InxAl1−xP (x = 0.6875)–In0.25Al0.75As0.4375P0.5625 heterointerface, pseudomorphic on InP(001) by ML-HSE06+SOC (remark: this method failed a lab check) => barrier height for holes going from the first layer to the second layer -0.08 eV
1L-BiOCl in contact with PtTe by ML-r2SCAN+rVV10 with HSE06 band edges (remark: this method failed a lab check) => Ec − EF at the interface 0.15 eV
amorphous S0.5Se0.28Si0.14Te0.08 by an ML model of a learned potential => volumetric mass density 2.83 g/cm³
CoMg on top of amorphous HfO2, with 4.5 O/nm² at the interface by ML-DFT (r2SCAN) (remark: a learned potential made the glass; this method failed a lab check) => EWF 3.57 eV